Learned estimates of DFT results (not first-principles results).

CsBO2 (C2/c) | ML-DD-r²SCANH with spin-orbit coupling | predicted E_g 8.45 eV
CaLa2Sn2Te5 (Pmm2) | ML-r²SCAN+rVV10 | bulk modulus B 44.5 GPa
triclinic VAlY3S7 (P-1, #2) | ML-r²SCAN+rVV10 | average linear thermal expansion coefficient at 300 K 10.0 10⁻⁶/K
NbSe2(0001)/As(0001) | ML-r²SCAN+rVV10 (remark: this method failed a lab check) | work of separation W_sep 0.42 J/m2